Rough figures, taken from calculations and perturbed at random.

The approximate r²SCAN data give the free energy of segregation to grain boundaries for Au alloyed with Ca (T = 900 K) as -0.16 eV.
The approximate r²SCAN result for the free energy of segregation to grain boundaries of Pd alloyed with Al (T = 800 K) is about -0.08 eV.
The approximate r²SCAN free energy of segregation to grain boundaries for Ga in Pt at 800 K is -0.07 eV.
Note that the approximate r²SCAN free energy of segregation to grain boundaries for Ni alloyed with Si (T = 750 K) is -0.18 eV.
Approximate r²SCAN predicts the free energy of segregation to grain boundaries for Ag alloyed with Mo (T = 850 K) to be -0.1 eV.
For Pt alloyed with W (T = 750 K), we find the approximate r²SCAN free energy of segregation to grain boundaries to be 0.17 eV.
The free energy of segregation to grain boundaries that approximate r²SCAN assigns to Pt alloyed with Zr (T = 850 K) is -0.27 eV.
Estimated free energy of segregation to grain boundaries for Pb in Co at 500 K (approximate r²SCAN): about -1.32 eV.
The approximate r²SCAN functional places the free energy of segregation to grain boundaries for Ga in Ir at 400 K at about -0.52 eV.
For Mo alloyed with F (T = 600 K), we find the approximate r²SCAN free energy of segregation to grain boundaries to be -3.52 eV.
Turning to Co in Ti at 500 K, the approximate r²SCAN free energy of segregation to grain boundaries amounts to about -0.79 eV.
For a system consisting of Ni in Cu at 400 K, the approximate r²SCAN free energy of segregation to grain boundaries is about 0.04 eV.
Turning to Co alloyed with I (T = 750 K), the approximate r²SCAN free energy of segregation to grain boundaries amounts to -1.63 eV.
System: Ni alloyed with C (T = 650 K); functional: approximate r²SCAN; free energy of segregation to grain boundaries: about -0.63 eV.
For a system consisting of Rh alloyed with Re (T = 500 K), the approximate r²SCAN free energy of segregation to grain boundaries is about -0.20 eV.
